# Output of a DFT surrogate for real and hypothetical materials (not calculations)

formula	space group	case	functional	remark	result
amorphous Sb20Si20Te55S5	-	-	an ML model of a learned potential	-	density (d) 4.75 g/cm³
IrSbTe	P21/c	O on Sb's site	ML-HSE06	further charges may be stable	E(0/+) - E_VBM 0.41 eV
Ti2Ga on AlP(110)	-	-	ML-r2SCAN	-	interface energy 0.48 J m-2
Nb4PtZn2	Cmmm	neutral vacancy on the Nb sublattice (V(Nb)), in the niobium-rich limit	ML-r2SCAN	-	ΔEf 2.58 eV
TiAl(101)/NiSi2(110) interface	-	-	ML-r2SCAN+rVV10	this method failed a lab check	ideal work of separation 3.23 J m-2
CsKMg2F6	Cmcm	-	ML-HSE06	-	high-frequency relative permittivity 2.05
PIO3	R3m	-	ML-r2SCAN	-	high-frequency relative permittivity 3.61
non-crystalline germanium hafnium oxynitride (Ge0.91Hf0.09O0.225N1.183)	-	-	ML-r2SCAN+rVV10	a learned potential made the glass	mass per unit volume 5.37 g/cm³